At the ML-r2SCAN+rVV10 with HSE06 band edges level, a hexagonal Zr₅Si₃(0001) contact to rhombohedral AgInO₂(011̄2) (remark: this method failed a lab check) shows a p-type Schottky barrier height of 1.82 eV.
At the ML-r²SCAN level, CoCr₄V₅ (P4/mmm) shows an imaginary dielectric function ε_2 (interband only) at 1.25 eV of 20.2.